Ca3RuN4 in Cmmm / ML-DFT-r2SCAN / shear modulus 68 GPa
C1 Co3 Cu3 N2 Ni6 in P4/mmm, #123 / ML-DFT-r2SCAN / plasma frequency 2.6 eV
Ca8 Hf2 Mg2 Na1 Pd2 Ta1 in P-6m2, #187 / ML-DFT-r2SCAN / plasma frequency 2.1 eV
Ga0.875Al0.125N/Al0.6875In0.3125N heterojunction, coherently strained to (0001)-oriented Al0.8125Ga0.1875N / ML-HSE06 + spin-orbit coupling (remark: this method failed a lab check) / hole barrier from the first layer into the second -0.1 eV
(10-14)-oriented B1 In1 O3 surface in R-3c, #167 / ML-DFT-PBEsol / ionization energy 7.0 eV
C10H18N8NiO2 in P-1, #2 / ML-r2SCAN+rVV10 / formation energy -0.2 eV per atom
NbS2–1L-SnS interface / ML-r2SCAN+rVV10 with HSE06 band edges (remark: this method failed a lab check) / electron barrier 1.9 eV
hexagonal ZnO(11-20) on top of orthorhombic Sc2Se3(001) / ML-r2SCAN+rVV10 with HSE06 band edges / valence offset (film less substrate) -1.7 eV
non-crystalline PBOx (P:B = 61:39) / ML-r2SCAN+rVV10 (remark: a learned potential made the glass) / density 2.4 g/cm³
largely disordered Mg/amorphous Al2O3 gate stack, interfacial oxygen 7 nm⁻² / ML-DFT-r2SCAN (remark: a learned potential made the glass; this method failed a lab check) / effective work function 3.1 eV
PdPb2 on an AlN(000-1) substrate / ML-r2SCAN with HSE06 band edges (remark: this method failed a lab check) / electron barrier 3.8 eV
Fe2 O3 in C2/c, #15, neutral Fe vacancy (VFe), Fe-rich / ML-r2SCAN+U / formation energy 6.6 eV
Cd2ICl3 in Pm / ML-r2SCAN+rVV10 / hole mass 1.4 m_e
LaY2In9Se18 in Ama2 / ML-r2SCAN+rVV10 / electron effective mass 0.3 electron masses
La3GdAs5 in Fm-3m / ML-r2SCAN, quasi-harmonic to first order / mean linear thermal expansion at 300 K by r2SCAN 11 10⁻⁶/K
largely disordered BeW/amorphous Al2O3 gate stack / ML-DFT-r2SCAN (remark: a learned potential made the glass) / unrelaxed work of separation 2.9 J/m²
1T-TaSe2–1L-Bi2Te3 interface / ML-r2SCAN+rVV10 with HSE06 band edges (remark: this method failed a lab check) / electron barrier -0.1 eV
stack with a mixed oxide of carbon (50%) and lanthanum (50%) between amorphous SiO2 and amorphous HfO2 at a coverage of 3.6×10¹⁴ cations/cm² / ML-DFT-r2SCAN (remark: a learned potential made the glass; this method failed a lab check; the HfO2 is largely crystalline) / threshold shift -0.61 V
(001)-oriented Ir5 Lu1 Si1 surface in P4/mmm, #123 / ML-DFT-r2SCAN / surface energy 2.2 J/m²
(001)-oriented Bi2 Ni1 Tb1 surface in P4/nmm, #129 / ML-DFT-r2SCAN / adsorption energy of H2O by r2SCAN -0.7 eV
Hf in P63/mmc, #194, Bi as a dilute alloying solute / ML-DFT-r2SCAN / heat of solution from its element -0.2 eV
Fm-3m DyH2(111) on P-3m1 BaMg2P2(10-11) / ML-r2SCAN+rVV10 (remark: this method failed a lab check) / work of separation 0.7 J/m²
Cs1 Si1 Te2 in P1, #1, antisite Te on the Cs sublattice (TeCs) / ML-DFT-HSE06 (remark: further charges may be stable) / transition level above valence band (0/-1) 1.0 eV
MgCoP4O12 in P21 / ML-r2SCAN+U / bulk modulus 59 GPa